Estimates, from a fitted model

ML-estimated volume per atom [Å^3]
BiAsF8: 14.9
Hf2TiSi4Rh2: 15.1
TlH7C5S2: 12.4
CaH2Ni3O10P2: 10.0
Sr9Mn6F2 (I41, no. 80): 34
Ba2Cu3(SO)2 (I4/mmm): 17.6
La21Mn8Sn7H12: 24
RbEuAlP2HO9: 12.7
Li2Nb6O13: 11.4
Hg6Ge2O7: 17.1
Sr2Ca5Zn3Sn5: 29
V6Ga2Ni3GeO23: 12.0
Y15Cu6Si14B: 19.6
TmRhSi: 17.3
La3SbCl3: 30
RbZn4As3O12: 14.3
Nd0.81Ho0.19AlO3 (Pnma): 10.7
Cs2CaO4: 20
CoRe2: 13.4
K3InP2 (P21/c, no. 14): 32
Sr2Ni0.88Mg0.12WO6: 12.2
BaYbHf4N7: 13.7
MgIn4Co: 21
AlInAs2 (I-42d, no. 122): 25